Estimated by a model fitted to DFT

Q: What does surrogate r2SCAN+rVV10 give for rhombohedral NiS(101̄1) on top of hexagonal WC(101̄0)?
A: The W_sep is 2.25 J/m^2.

Q: What does surrogate r2SCAN+rVV10 give for hexagonal WC(101̄1) on top of orthorhombic GeSe(100) (remark: this method failed a lab check: work of separation)?
A: The W_sep is 2.26 J/m^2.

Q: What does surrogate r2SCAN+rVV10 give for orthorhombic FeB(210) on top of body-centered cubic Na(100)?
A: The W_sep is 1.23 J/m^2.

Q: What does surrogate r2SCAN+rVV10 give for cubic LiZn(110) on top of β-Co(110)?
A: The W_sep is 3.11 J/m^2.

Q: What does surrogate r2SCAN+rVV10 give for hexagonal TaB₂(0001) on top of rhombohedral CsICl₂(101̄1) (remark: this method failed a lab check: work of separation)?
A: The W_sep is 2.17 J/m^2.

Task: estimate the surrogate r2SCAN+rVV10 result for tetragonal CoPt(001) on top of tetragonal SnO(001) (remark: this method failed a lab check: work of separation).
Answer: W_sep 2 J/m^2

Task: estimate the surrogate r2SCAN+rVV10 result for CaCu5-type ThIr₅(112̄1) on top of 3C-Ag(100).
Answer: W_sep 2.77 J/m^2

Task: estimate the surrogate r2SCAN+rVV10 result for Fm-3m Co2MnAl(110) on I4/mmm La2BiO2(103).
Answer: W_sep 1.75 J/m^2

Q: What does surrogate r2SCAN+rVV10 give for inverse perovskite Ti₃AlN(111) on top of fcc Cu(111)?
A: The W_sep is 3.67 J/m^2.

Q: What does surrogate r2SCAN+rVV10 give for P6/mmm TiB2(10-11) on F-43m GaSb(100) (remark: this method failed a lab check: work of separation)?
A: The W_sep is 1.86 J/m^2.

Q: What does surrogate r2SCAN+rVV10 give for C49 ZrSi₂(010) on top of cubic BaS(100) (remark: this method failed a lab check: work of separation)?
A: The W_sep is 1.07 J/m^2.

Q: What does surrogate r2SCAN+rVV10 give for tetragonal Ta₂B(101) on top of orthorhombic YGe₃(010)?
A: The W_sep is 4.01 J/m^2.

Q: What does surrogate r2SCAN+rVV10 give for cubic Nb₃Ge(110) on top of tetragonal K₂PtCl₄(001) (remark: this method failed a lab check: work of separation)?
A: The W_sep is 1.73 J/m^2.

Task: estimate the surrogate r2SCAN+rVV10 result for P6/mmm VB2(10-11) on P63/mmc Ru(0001).
Answer: W_sep 4.36 J/m^2

Task: estimate the surrogate r2SCAN+rVV10 result for Fm-3m Ca(111) on C2/m TiO(001).
Answer: W_sep 2.16 J/m^2

Task: estimate the surrogate r2SCAN+rVV10 result for hexagonal NiSb(101̄0) on top of hexagonal VP(101̄0).
Answer: W_sep 1.16 J/m^2

Task: estimate the surrogate r2SCAN+rVV10 result for Ba(110) on top of CeO₂(111) (fluorite type) (remark: this method failed a lab check: a work of adhesion's change between two substrates).
Answer: W_sep 2.04 J/m^2

Q: What does surrogate r2SCAN+rVV10 give for Co2Si-type Ni₂Ge(100) on top of face-centered cubic Pd(110)?
A: The W_sep is 3.92 J/m^2.

Q: What does surrogate r2SCAN+rVV10 give for Pnma Co2Si(001) on P6/mmm NbAu2(10-10)?
A: The W_sep is 4.41 J/m^2.

Q: What does surrogate r2SCAN+rVV10 give for P63/mmc MnAs(10-10) on P4/nmm Ta2Se(001)?
A: The W_sep is 0.38 J/m^2.

Q: What does surrogate r2SCAN+rVV10 give for orthorhombic CoGe₂(110) on top of body-centered cubic Ag₃PO₄(110) (remark: this method failed a lab check: work of separation)?
A: The W_sep is 1.77 J/m^2.

Task: estimate the surrogate r2SCAN+rVV10 result for cubic ZrIr₃(111) on top of tetragonal CuAl₂(211).
Answer: W_sep 4.32 J/m^2

Task: estimate the surrogate r2SCAN+rVV10 result for Pm-3m ScAl3(110) on Pnma ZrGe(001).
Answer: W_sep 2.13 J/m^2

Task: estimate the surrogate r2SCAN+rVV10 result for tetragonal Cu₂CdSiTe₄(001) on top of tetragonal BaSrTi₂O₆(110) [perovskite (100)].
Answer: W_sep 0.56 J/m^2

Q: What does surrogate r2SCAN+rVV10 give for delafossite PtCoO₂(0001) on top of cubic TbHg(110)?
A: The W_sep is 5.02 J/m^2.

Q: What does surrogate r2SCAN+rVV10 give for orthorhombic WTe₂(001) on top of tetragonal MnO₂(100) (remark: this method failed a lab check: work of separation)?
A: The W_sep is 0.5 J/m^2.

Q: What does surrogate r2SCAN+rVV10 give for face-centered cubic Pb(111) on top of B3 AlSb(100) (remark: this method failed a lab check: work of separation)?
A: The W_sep is 0.93 J/m^2.

Q: What does surrogate r2SCAN+rVV10 give for orthorhombic Pd₃Te₂(010) on top of tetragonal LaOF(001) (remark: this method failed a lab check: work of separation)?
A: The W_sep is 0.6 J/m^2.

Q: What does surrogate r2SCAN+rVV10 give for hexagonal Nb₃Se₄(101̄0) on top of body-centered cubic Ta(100)?
A: The W_sep is 2.21 J/m^2.

Q: What does surrogate r2SCAN+rVV10 give for P-3m1 CaZn2As2(0001) on Fm-3m ZrO2(111)?
A: The W_sep is 0.59 J/m^2.

Q: What does surrogate r2SCAN+rVV10 give for cubic LaMg(110) on top of defect chalcopyrite ZnIn₂Se₄(100) (remark: this method failed a lab check: work of separation)?
A: The W_sep is 1.63 J/m^2.

Task: estimate the surrogate r2SCAN+rVV10 result for tetragonal Zr₂Ni(110) on top of hexagonal Nb₂AlC(0001).
Answer: W_sep 4.37 J/m^2